Approximate values: calculated results with some random noise added.

System: the Pd host with Rh solute at T = 900 K; functional: approximate DFT-r2SCAN; grain boundary segregation free energy: about -0.16 eV.
With approximate DFT-r2SCAN, the grain boundary segregation free energy for the Ru host with H solute at T = 850 K is about -0.15 eV.
The value we adopt for the approximate DFT-r2SCAN grain boundary segregation free energy of the Ni host with Y solute at T = 550 K is about -1.7 eV.
Turning to the Rh host with In solute at T = 500 K, the approximate DFT-r2SCAN grain boundary segregation free energy amounts to -0.7 eV.
Based on approximate DFT-r2SCAN, the grain boundary segregation free energy for the Au host with Hf solute at T = 850 K is estimated at about -0.03 eV.
Applied to the Ru host with Sr solute at T = 400 K, approximate DFT-r2SCAN gives the grain boundary segregation free energy as about -0.82 eV.
With exchange and correlation described by approximate DFT-r2SCAN, the grain boundary segregation free energy for the Au host with Zn solute at T = 450 K is about -0.09 eV.
The entry for the Cu host with Se solute at T = 800 K records the approximate DFT-r2SCAN grain boundary segregation free energy as -0.83 eV.
What does approximate DFT-r2SCAN give for the grain boundary segregation free energy of the Cu host with Cr solute at T = 800 K? about -0.3 eV.
